| Formula | Method | Remark | Formation energy [eV/atom] |
|---|---|---|---|
| a-Ge13Se71Te16 | ML-r²SCAN+D3 | a learned potential made the glass | -0.01 |
| a-Si0.55Al0.45O0.906N0.579 | ML-r2SCAN meta-GGA | a learned potential made the glass | -2.20 |
| amorphous Ta63Si37 oxide | ML-r2SCAN meta-GGA | a learned potential made the glass | -2.92 |
| amorphous 82Al2O3–18Y2O3 (mol%) | ML-r2SCAN meta-GGA | a learned potential made the glass | -3.25 |